Estimates, from a fitted model

For each compound: ML-estimated bulk modulus [GPa]; ML-estimated thermal conductivity [W/(m K)]; ML-estimated polycrystalline Young's modulus [GPa]; ML-estimated T_m [K]
YNdO3 150, 2.53, 184, 2451
CaMn2 (No. 194) 60, 4.93, 80, 1284
MgSnP2 63, 7.8, 74, 1190
Ba0.4Eu0.6MnO3 160, 3.51, 194, 1850
Li2N2 (No. 71) 46, 27.0, 89, 835
KZn2CdF7 68, 2.16, 71, 1130
CsBr3 7.3, 0.390, 9.7, 516
Sr2HoTaO6 150, 2.59, 199, 2856
Sr3Se2S 50, 5.4, 77, 2230
Ti0.99Mn0.01O2 210, 7.9, 273, 2075
SMo2 160, 11.5, 170, 1775
Ag2MgS2 66, 0.63, 61, 1302
K0.76Na1.24MgC2O6 59, 2.42, 83, 1053
Re0.06B2Mo0.94 300, 57, 479, 2561
Ta2InC (No. 194) 210, 30.1, 251, 2304
Cr8Cu5 150, 17.4, 176, 1405
NiN2 (No. 205) 230, 33.8, 357, 1308
Mg2RuF6 90, 4.27, 116, 1361
SrYSi3 66, 15.6, 105, 1524
LiS 32, 2.45, 49.6, 924
AuSb15 48, 10.5, 56, 671
Ho1.6Er0.4Ir2O7 200, 3.40, 193, 1940
Ca2Pd7 130, 42.6, 120, 1618
Mn2Ge2Pb2O9 76, 2.15, 93, 1335